Learned estimates of DFT results for known or invented materials (not calculations).

ML-r²SCAN+rVV10 predicts that melt-quenched amorphous Zr-La-Hf-O-N (cation ratio Zr:La:Hf = 49:27:24, N/(N+O) = 0.48) (remark: a learned potential made the glass) has a mass density ρ_m of 6.70 g/cm3. ML-r²SCAN+rVV10 gives amorphous Bi65Cr28Nb7 oxide (remark: a learned potential made the glass) a mass density ρ_m of 7.32 g/cm3. ML-r²SCAN+rVV10 gives melt-quenched amorphous Si-Ca-O-N (cation ratio Si:Ca = 86:14, N/(N+O) = 0.5) (remark: a learned potential made the glass) a mass density ρ_m of 2.78 g/cm3. ML-r²SCAN+rVV10 predicts that melt-quenched amorphous TeZrBiLaOx (Te:Zr:Bi:La = 56:21:20:3) (remark: a learned potential made the glass) has a mass density ρ_m of 5.98 g/cm3.